Surrogate-model predictions

When the first-neighbour pair formed by an interstitial F atom and one Sb atom in place of a host Si atom in 4H-SiC is calculated with ML-predicted HSE06, the association energy for Sb_Si(+1) + F_i(+1) → Sb_Si–F_i(+2) is -0.45 eV.
We ran ML-HSE06 on the Fe_Al-Si_Al pair in wurtzite AlN and found that its binding energy of the neutral pair is 2.9 eV.
We ran ML-HSE06 on Cl at an interstitial site as a nearest neighbour of B on the N sublattice in bulk hexagonal BN and found that its binding energy associated with B_N(-1) + Cl_i(+1) → B_N–Cl_i(0) is 3.57 eV.
When the 1NN complex of one La atom in place of a host Si atom with N on the Si sublattice in Si-I is calculated with ML-HSE06, the binding energy (positive if they attract) (between neutral defects) is 2.38 eV.
We ran ML-estimated HSE06 on aluminum in place of one silicon atom paired with a hydrogen atom at an interstitial site in α-quartz SiO2 (space group P3221) and found that its energy gain upon Al_Si(-1) + H_i(-1) → Al_Si–H_i(-2) is -0.9 eV.
We ran estimated HSE06 on substitutional indium on the aluminum sublattice paired with a tin atom occupying an aluminum site in α-Al2O3 and found that its binding energy of the complex formed via In_Al(0) + Sn_Al(-1) → In_Al–Sn_Al(-1) is 0.24 eV.
When phosphorus on the zirconium site beside arsenic on the hafnium site in HfZrO4 (space group Pc) (an ordered alloy) is calculated with estimated HSE06, the energy lowering upon pairing, As_Hf(-1) + P_Zr(-1) → As_Hf–P_Zr(-2) is 0.68 eV.
When a complex of Fe at an interstitial site and Sc at a site normally held by Hf at nearest-neighbour separation in polar orthorhombic HfO2 is calculated with estimated HSE06, the energy released by the reaction Sc_Hf(-1) + Fe_i(-2) → Sc_Hf–Fe_i(-3) is 0.01 eV.